C₁₀H₂₂N₂O (space group No. 15), substitutional Cl on the O site (Cl_O); ML-HSE06 (remark: further charges may be stable); (0/-1) CTL above the VBM: 5.13 eV
PdS (space group No. 84), substitutional P on the S site (P_S); ML-HSE06 (remark: further charges may be stable); (0/-1) CTL above the VBM: 0.63 eV